Read every value below as a machine-learned estimate of what the stated method would give, not as a calculation or measurement. Some random noise has been added.

Our surrogate HSE06 estimate of the neutral complex binding energy for a defect pair in SiGe, ordered as zinc blende (the real alloy is random) with a single Zn interstitial next to the Sc_i defect is 1.03 eV.
Q: What is the surrogate HSE06 neutral-pair binding energy (positive when the pair is more stable than its separate neutral parts) for Li occupying one La site in the first coordination shell of substitutional Bi on the O site in La2O3 (P-3m1)? A: about 3.20 eV.
For reference, the surrogate HSE06 neutral-state binding energy for InP (F-43m) containing one Zr atom in an interstitial position and vanadium on the In sublattice as nearest neighbours is 1.3 eV.
We consider a layer of Mg(0001) on a substrate of β-YF3-type YF3(010) with Cl impurities at 1.3e15 cm⁻² sandwiched between them (remark: this method failed a lab check: a work of adhesion's change between two substrates), for which the surrogate r2SCAN+rVV10 separation energy per unit area (after relaxation, impurity kept on the side that minimizes the energy) is 0.3 J/m2.
If surrogate r2SCAN is used for a single Ge atom replacing Si placed at the CrGe (FeSi type)-on-Si(111) interface (remark: an idealized interface), the resulting segregation energy (energy change on moving the dopant from inside the semiconductor to its most stable interface site) is about 0.00 eV.
Note on Sc-ended ScB2(0001) (aluminium diboride structure) coated with Cu(111), with H at 6.5 atoms per nm² at the boundary (remark: this method has passed no lab check, and failed one on pairs that react): relaxed work of adhesion with surrogate r2SCAN+rVV10 is about 2.6 J/m².
We consider a complex of an interstitial Cu atom and a single Al interstitial at nearest-neighbour separation in WS2 (P63/mmc) (remark: all defects neutral), for which the surrogate HSE06 defect-pair binding energy is 0.8 eV.
According to surrogate HSE06, the association energy (energy released on pairing, with all species neutral) for silicon with Zr occupying one Si site sitting right next to one Fe atom in an interstitial position equals 1.5 eV.
Our surrogate r2SCAN estimate of the interfacial work of separation for the Ni(001)-on-HfO2(001) (baddeleyite structure) interface carrying 1.1e15 Mg atoms per square centimetre (remark: not checked against measurements) is 1.2 J/m2.
In surrogate r2SCAN, the film-substrate work of separation (including relaxation, with the impurity remaining on the surface where it is more stable) associated with an overlayer of Ga(010) on Sr-ended SrVO3(001) (cubic perovskite structure) with 2.7 atoms of Cl per square nanometre at the buried interface (remark: not checked against measurements) is 0.3 J/m2.
Modelling Pb(001)/tugarinovite-type WO2(111) with S at an areal density of 11.9 nm^-2 between film and substrate (remark: this method has passed no lab check, and failed one on pairs that react) with surrogate r2SCAN+rVV10, one finds that the relaxed interfacial work of separation is 0.7 J/m².
